Surrogate-model predictions

surrogate r²SCAN+rVV10 predicts that the LaGaO$_{3}$(120)–NiAl(110) interface (remark: this method failed a lab check: a work of adhesion's change between two substrates) has a work of separation of 0.99 J/m². surrogate r²SCAN+rVV10 predicts that P4132 Ta3Al2C(100) on I41/a CaMoO4(001) (remark: this method failed a lab check: work of separation) has a work of separation of 1.67 J/m². surrogate r²SCAN+rVV10 predicts that the HfSi(001)/MnIr(112) interface has a work of separation of 3.87 J/m². surrogate r²SCAN+rVV10 gives Fd-3m NdPt2(110) on Fd-3m YPt2(110) a work of separation of 3.91 J/m². surrogate r²SCAN+rVV10 gives the AlNbO$_{4}$(001)/RuP$_{2}$(101) interface a work of separation of 0.69 J/m². surrogate r²SCAN+rVV10 gives the Hf$_{3}$Si$_{2}$(111)/Bi(0001) interface a work of separation of 1.62 J/m². surrogate r²SCAN+rVV10 gives Pm-3m VIr3(100) on Fm-3m Cs2TeBr6(100) (remark: this method failed a lab check: work of separation) a work of separation of 0.58 J/m². surrogate r²SCAN+rVV10 predicts that the TiSi(001)/Te$_{3}$SeO$_{8}$(001) interface (remark: this method failed a lab check: work of separation) has a work of separation of 1.08 J/m². surrogate r²SCAN+rVV10 predicts that the NdZn(100)/HfB$_{2}$(11$\bar{2}$0) interface has a work of separation of 3.67 J/m². surrogate r²SCAN+rVV10 gives the Ti$_{4}$O$_{5}$(001)/cubic GaN(100) interface (remark: this method failed a lab check: work of separation) a work of separation of 4.29 J/m². surrogate r²SCAN+rVV10 gives the MgB-terminated MgB$_{2}$(10$\bar{1}$4)–Sr(111) interface (remark: this method has passed no lab check, and failed one on pairs that react) a work of separation of 1.68 J/m². surrogate r²SCAN+rVV10 predicts that P6/mmm ThNi2(0001) on Fm-3m Ni(111) has a work of separation of 4.36 J/m². surrogate r²SCAN+rVV10 predicts that the TiTe$_{2}$(0001)/YH$_{2}$(111) interface has a work of separation of 1.49 J/m². surrogate r²SCAN+rVV10 predicts that the MnGa(001)/CsF(100) interface (remark: this method failed a lab check: work of separation) has a work of separation of 0.2 J/m². surrogate r²SCAN+rVV10 predicts that the TaTe$_{2}$(20$\bar{1}$)/hexagonal C(0001) interface has a work of separation of 0.33 J/m². surrogate r²SCAN+rVV10 gives the Ru(10$\bar{1}$0)/SrSn(010) interface a work of separation of 2.15 J/m². surrogate r²SCAN+rVV10 gives the Nb(110)/YB$_{2}$(10$\bar{1}$1) interface a work of separation of 3.54 J/m². surrogate r²SCAN+rVV10 gives the TaN-terminated tungsten carbide-structured TaN(10$\bar{1}$1)–Pd(111) interface (remark: this method has passed no lab check, and failed one on pairs that react) a work of separation of 3.65 J/m². surrogate r²SCAN+rVV10 predicts that the Ru(0001)/Ni$_{3}$C(10$\bar{1}$4) interface has a work of separation of 4.3 J/m². surrogate r²SCAN+rVV10 predicts that the YMg(100)/PrMg(110) interface has a work of separation of 1.72 J/m². surrogate r²SCAN+rVV10 predicts that the HoTe(100)/AgInS$_{2}$(101) interface (remark: this method failed a lab check: work of separation) has a work of separation of 1.08 J/m². surrogate r²SCAN+rVV10 predicts that the Ta$_{2}$Ni(211)/PdCu$_{3}$(110) interface has a work of separation of 4.5 J/m². surrogate r²SCAN+rVV10 gives the BaSnO$_{3}$(100)/CuNbO$_{3}$(110) interface a work of separation of 1.43 J/m². surrogate r²SCAN+rVV10 gives Pb(001) on MoN-ended MoN(11−20) (δ-MoN structure) (remark: this method has passed no lab check, and failed one on pairs that react) a work of separation of 1.42 J/m². surrogate r²SCAN+rVV10 predicts that the TiO(201)/SrZn$_{2}$As$_{2}$(10$\bar{1}$1) interface (remark: this method failed a lab check: work of separation) has a work of separation of 1.69 J/m². surrogate r²SCAN+rVV10 gives the BaO(100)/FeP$_{2}$(010) interface a work of separation of 0.51 J/m². surrogate r²SCAN+rVV10 predicts that Pm-3n Cr3Si(100) on Pa-3 PdAs2(100) has a work of separation of 3.29 J/m². surrogate r²SCAN+rVV10 predicts that the SiSe$_{2}$(100)/AgGaS$_{2}$(103) interface has a work of separation of 0.24 J/m². surrogate r²SCAN+rVV10 predicts that F-43m ZnTe(110) on Pa-3 RuSe2(100) has a work of separation of 0.73 J/m². surrogate r²SCAN+rVV10 gives the ScGe(010)/Cd(10$\bar{1}$0) interface a work of separation of 1.43 J/m². surrogate r²SCAN+rVV10 predicts that the BeO(0001)A/Rb$_{2}$PtC$_{2}$(11$\bar{2}$0) interface has a work of separation of 0.91 J/m². surrogate r²SCAN+rVV10 gives the HoRh(100)/SrS$_{2}$(001) interface (remark: this method failed a lab check: work of separation) a work of separation of 2.96 J/m².